## InHf2P in P6_3/mmc
ML-r2SCAN results
bare plasma frequency ω_pl: 3.47 eV

## Rh6B2Si in C2/m
ML-r2SCAN results
bare plasma frequency ω_pl: 3.84 eV

## Al3PtY in I4mm
ML-r2SCAN results
r2SCAN plasma frequency: 5.25 eV

## Cs16Zr3V3Sb5 in Cmm2
ML-r2SCAN results
bare plasma frequency ω_pl: 0.84 eV

## Nb11Zr in Cmmm
ML-r2SCAN results
bare plasma frequency ω_pl: 6.52 eV

## Zr3Ir in Pm-3n
ML-r2SCAN results
bare plasma frequency ω_pl: 3.76 eV

## Ti2Ta3W2N8 in P63/mmc
ML-r2SCAN results
bare plasma frequency ω_pl: 2.84 eV

## GaNiFe in F-43m
ML-r2SCAN results
bare plasma frequency ω_pl: 6.72 eV

## Cu27Mn4Ta in Cm
ML-r2SCAN, from the Fermi surface results
⟨ω_p⟩: 3.35 eV

## W5GeSi in P4/mmm
ML-r2SCAN results
bare plasma frequency ω_pl: 4.57 eV

## FeZnRa2O6 in Fm-3m
ML-r2SCAN+U results
bare plasma frequency ω_pl: 2.00 eV

## PdIr2Ti in P4/mmm
ML-r2SCAN results
bare plasma frequency ω_pl: 5.41 eV

## Ga6Co6Ca in Immm
ML-r2SCAN results
bare plasma frequency ω_pl: 3.35 eV

## Ga4IrZr in Cmcm
ML-r2SCAN results
bare plasma frequency ω_pl: 4.09 eV

## Ba6Ca2BiAsAu in I-4m2
ML-r2SCAN results
bare plasma frequency ω_pl: 1.28 eV

## CoTa4As in I422
ML-r2SCAN results
bare plasma frequency ω_pl: 2.31 eV